{"formula": "Pd7GaSi2", "sg": "I4/mmm", "case": "neutral Pd vacancy", "xc": "ML-DFT-r2SCAN", "change in net magnetic moment per vacancy [μ_B]": 0.001}